Machine-learning estimates, not calculations

[estimated HSE06] bixbyite In2O3 (Ia-3), Mo_In-S_O complex (remark: shallow levels aren't counted): energy of the +3/+2 transition above the valence band top = 1.6 eV
[ML-HSE06] β-Si3N4 (P63/m), Al on the Si sublattice and the Lu-on-Si substitution on neighbouring sites: binding energy for all-neutral constituents = 0.51 eV
[ML-HSE06 hybrid DFT] 4H-SiC, defect pair of an indium-on-silicon substitution and a vanadium-on-silicon substitution: binding energy of the complex (neutral pair from neutral constituents, positive means attraction) = 1.43 eV
[ML-estimated HSE06] alpha-quartz SiO2 (P3221), Sc_Si-V_O pair (remark: shallow levels aren't counted): energy of the +1/-1 transition below the conduction band bottom = 3.58 eV
[surrogate r2SCAN] Ru, Ru-site Cu with an adjacent Ru vacancy, hcp: migration energy = 2.08 eV
[ML-estimated HSE06] monoclinic ZrO2, substitutional Zn on the Zr site in the first coordination shell of Cl substituting for O: binding energy of the +3 complex = 1.94 eV
[ML-estimated HSE06] zircon-type HfSiO4, nearest-neighbour configuration of substitutional Mo on the Si site and Sb on the Hf sublattice: binding energy (attraction positive) for Mo_Si(-1) + Sb_Hf(-1) → Mo_Si–Sb_Hf(-2) = 0.46 eV
[estimated HSE06] bulk 2H-MoS2, nearest-neighbour configuration of a single Re atom replacing Mo and an interstitial Co atom: binding energy for Re_Mo(+1) + Co_i(+1) → Re_Mo–Co_i(+2) = -0.54 eV
[ML-predicted HSE06] bulk 2H-WS2, nearest-neighbour pair of S at an interstitial site and F on the S sublattice: neutral-state association energy = 0.94 eV
[ML-predicted HSE06] h-BN, Lu_B-Co_i complex: binding energy with the Fermi level at the valence band's top = 0.07 eV
[ML-predicted HSE06] c-Si, complex of Ag substituting for Si and Cd at a Si site: reaction energy gain for Ag_Si(-1) + Cd_Si(-1) → Ag_Si–Cd_Si(-2) = 1.27 eV
[ML-predicted HSE06] germanium, Te occupying one Ge site with an extra N atom between lattice sites as its nearest neighbour: reaction energy gain for Te_Ge(+2) + N_i(-1) → Te_Ge–N_i(+1) = 1.09 eV
[surrogate HSE06] zinc-blende GaSb, F on Sb's site next to a vacancy of Sb (remark: shallow levels aren't counted): transition level above valence band (+1/-1) = 0.44 eV
[ML-estimated r2SCAN] InP, substitutional C on the P sublattice diffusing with a P vacancy in the 0 charge state, zinc-blende: migration barrier = 2.3 eV
[ML-predicted HSE06] ceria (CeO2), Ge_Ce-Hf_Ce pair: energy gain upon Ge_Ce(0) + Hf_Ce(0) → Ge_Ce–Hf_Ce(0) = 0.27 eV
[surrogate HSE06] CuAu-I ordered InGaAs2, Te substituting for As next to an extra, interstitial Mn atom, an ordered alloy: binding energy for E_F pinned at the conduction band's bottom = 0.09 eV
[ML-HSE06] InGaZnO4 (P2/m), Na at a site normally held by Ga next to the La_Ga substitutional defect, an ordered alloy: binding energy (positive if they attract) (Fermi level at the conduction band's bottom) = 0.16 eV
[ML-estimated HSE06] diamond (C), F at a site normally held by C and Ga substituting for C on neighbouring sites: complex binding energy for total charge 0 = 4.65 eV
[surrogate HSE06] bixbyite Y2O3, Te-on-O substitution next to one Zr atom in place of a host Y atom: pair binding energy at total charge 0 = 0.81 eV
[ML-predicted HSE06] Cu2O (Pn-3m), Al on the Cu sublattice in the first coordination shell of a single Ta atom replacing Cu: charge-neutral pair binding energy = -0.98 eV
[ML-predicted HSE06] rutile GeO2, nearest-neighbor pair of substitutional silicon on the germanium sublattice and iron on the germanium site (remark: shallow levels aren't counted): energy of the +2/+1 transition above the valence band top = 0.14 eV
[ML-predicted HSE06] sapphire (Al2O3), Zn on the Al sublattice immediately neighbouring the P-on-O substitution (remark: shallow levels aren't counted): +3/+2 thermodynamic level below the CBM = 6.52 eV
[estimated HSE06] HfZrO4 (Pc), single N interstitial with a vacancy left by a missing Hf atom as its nearest neighbour, an ordered alloy: complex binding energy for total charge -1 = 4.23 eV
[ML-predicted HSE06] ZnTe, mobile interstitial Ti carrying total charge 0, zinc-blende: long-range migration barrier = 1.19 eV
[ML-HSE06] zinc-blende ZnSe (F-43m), In_Zn-Sn_Zn complex: equilibrium binding energy at the valence band's top = -0.62 eV
[ML-predicted HSE06] monoclinic HfO2, Mg substituting for Hf paired with Re substituting for Hf (remark: shallow levels aren't counted): thermodynamic charge transition level (-1/-2) from the valence band = 4.2 eV
[ML-HSE06] monoclinic Ga2O3, titanium at a gallium site paired with a sodium interstitial (remark: shallow levels aren't counted): +2/+1 level, VBM-referenced = 3.13 eV
[ML-HSE06] GaN (P63mc), Br on interstitial sites with charge +3, wurtzite: diffusion barrier = 1.41 eV
[surrogate HSE06] rutile SnO2 (P42/mnm), 1NN complex of an extra H atom between lattice sites with Na at a site normally held by Sn: stabilization energy of the pair in Na_Sn(-2) + H_i(+1) → Na_Sn–H_i(-1) = 1.75 eV
[ML-estimated r2SCAN] LiTaO3 (R3c), interstitial Ar diffusion, rhombohedral, charge 0: migration enthalpy = 0.91 eV
[estimated r2SCAN] litharge-type SnO, +2 state of Fe in interstitial configuration: migration barrier = 0.62 eV
[ML-HSE06] cubic Sc2O3 (Ia-3), Re_Sc-W_Sc complex: pair binding energy for a Fermi level at mid-gap = -0.21 eV